ML estimates for real and hypothetical materials.

ML-r2SCAN+rVV10 with HSE06 band edges run on Al(111)/C(001) (diamond structure) finished: electron injection barrier = 4.4 eV
ML-r2SCAN+U+rVV10 run on CdMn3Br8 (R-3m) finished: effective mass of a hole (m*h) = 2.5 m_e